Estimates from a network trained on simulations for real and hypothetical materials.

| Crystal | Method | Remark | Static dielectric constant |
|---|---|---|---|
| amorphous ZnO–HfO2–SnO2 (53 mol% ZnO, 26 mol% HfO2, 21 mol% SnO2) | ML-DFT (r2SCAN) | a learned potential made the glass | 15.8 |
| amorphous Zn75Ni16Si9 oxide | ML-DFT (r2SCAN) | a learned potential made the glass | 11.6 |
| amorphous Nb2O5–SrO–Y2O3 (45.2 mol% Nb2O5, 41.3 mol% SrO, 13.5 mol% Y2O3) | ML-DFT (r2SCAN) | a learned potential made the glass | 18.2 |
| amorphous WO3 | ML-DFT (r2SCAN) | a learned potential made the glass | 12.6 |
| amorphous Ga82In8Te6W4 oxide | ML-DFT (r2SCAN) | a learned potential made the glass | 12.0 |
| amorphous Si78Mg22 oxynitride with 11% N | ML-DFT (r2SCAN) | a learned potential made the glass | 5.63 |
| amorphous Ge3As12Sb6Se79 (at.%) | ML-DFT (r2SCAN) | a learned potential made the glass | 11.1 |
| amorphous La2O3–BaO (90.5 mol% La2O3, 9.5 mol% BaO) | ML-DFT (r2SCAN) | a learned potential made the glass | 25.6 |
| amorphous K88Cu12 oxynitride with 74% N | ML-DFT (r2SCAN) | a learned potential made the glass | 12.5 |
| amorphous Sb77Zn10Sn8Hf5 oxide | ML-DFT (r2SCAN) | a learned potential made the glass | 14.9 |
| amorphous Al0.53Si0.47O0.41N0.88 | ML-DFT (r2SCAN) | a learned potential made the glass | 9.1 |
| amorphous Y2O3–P2O5 (59 mol% Y2O3, 41 mol% P2O5) | ML-DFT (r2SCAN) | a learned potential made the glass | 11.6 |
| amorphous Si79Ca16Al5 oxide | ML-DFT (r2SCAN) | a learned potential made the glass | 5.37 |
| amorphous Al2O3–BaO (66.7 mol% Al2O3, 33.3 mol% BaO) | ML-DFT (r2SCAN) | a learned potential made the glass | 9.5 |
| amorphous Ge3Si16As32Se49 (at.%) | ML-DFT (r2SCAN) | a learned potential made the glass | 8.6 |
| amorphous Ga2O3–In2O3–Al2O3–ZnO (46.2 mol% Ga2O3, 38.5 mol% In2O3, 7.7 mol% Al2O3, 7.7 mol% ZnO) | ML-DFT (r2SCAN) | a learned potential made the glass | 13.2 |
| amorphous zinc yttrium hafnium oxynitride (Y/(Zn+Y+Hf) = 0.11, Hf/(Zn+Y+Hf) = 0.07, N/(N+O) = 0.28) | ML-DFT (r2SCAN) | a learned potential made the glass | 15.4 |
| amorphous Hf53Si26B21 oxide | ML-DFT (r2SCAN) | a learned potential made the glass | 10.4 |
| amorphous Hf38Sr32Sn20Al10 oxide | ML-DFT (r2SCAN) | a learned potential made the glass | 14.4 |
| amorphous Zr0.58Nb0.33Sr0.09O0.83N0.83 | ML-DFT (r2SCAN) | a learned potential made the glass | 28.1 |
| amorphous MgO–SnO2 (87 mol% MgO, 13 mol% SnO2) | ML-DFT (r2SCAN) | a learned potential made the glass | 11.1 |
| amorphous TiO2–Nb2O5–La2O3 (51.9 mol% TiO2, 24.4 mol% Nb2O5, 23.7 mol% La2O3) | ML-DFT (r2SCAN) | a learned potential made the glass | 25.2 |
| amorphous Ge35Te11Se54 (at.%) | ML-DFT (r2SCAN) | a learned potential made the glass | 11.3 |
| amorphous SiO2–Al2O3–WO3–P2O5 (70.8 mol% SiO2, 9.6 mol% Al2O3, 16.9 mol% WO3, 2.8 mol% P2O5) | ML-DFT (r2SCAN) | a learned potential made the glass | 4.77 |
| amorphous Al2O3–GeO2–SiO2 (37 mol% Al2O3, 56.2 mol% GeO2, 6.8 mol% SiO2) | ML-DFT (r2SCAN) | a learned potential made the glass | 8.2 |
| amorphous Al78Si13Hf9 oxide | ML-DFT (r2SCAN) | a learned potential made the glass | 8.8 |
| amorphous Ge44Se21Te29S6 | ML-DFT (r2SCAN) | a learned potential made the glass | 22.2 |
| amorphous Ni75Ta25 oxynitride with 19% N | ML-DFT (r2SCAN) | a learned potential made the glass | 16.3 |
| amorphous Zr0.9La0.1O1.54N0.27 | ML-DFT (r2SCAN) | a learned potential made the glass | 26.0 |
| amorphous La10Ge10P27Se53 (at.%) | ML-DFT (r2SCAN) | a learned potential made the glass | 13.0 |
| amorphous Y2O3–Sc2O3–La2O3–ZrO2 (38.1 mol% Y2O3, 23.9 mol% Sc2O3, 15 mol% La2O3, 23 mol% ZrO2) | ML-DFT (r2SCAN) | a learned potential made the glass | 21.2 |
| amorphous Hf59Nb41 oxide | ML-DFT (r2SCAN) | a learned potential made the glass | 20.2 |